Estimated by a model fitted to DFT

Calculations on Ti(i) diffusion in cuprite Cu2O (4+ charge state) with ML-DFT (r2SCAN) yield a migration barrier of 0.9 eV.

Calculations on the hafnium–niobium complex (Hf(Zn)–Nb(Zn)) in InGaZnO4 (P2/m) (an ordered alloy) with surrogate hybrid DFT (HSE06) yield a complex binding energy ((Hf(Zn)–Nb(Zn))^+2 from Hf(Zn)^+2 + Nb(Zn)^+1 + e⁻, isolated defects minus complex) of -0.27 eV.